Estimates, from a fitted model

# ML-estimated bulk modulus [gigapascals]; ML-estimated highest optical mode frequency [meV]
Ba₅P₃Cl, 32.7 33.5
CaH2S2, 20.8 359
Fe5S7, 45.8 48.8
Ho₂GaSb₃, 69 22.3
BeAs₂S₄, 17.0 73.9
Pb₃Se₂, 44.4 14.7
RbEu(CoP)4, 60 51.3
SmAgBi₂, 64 16.5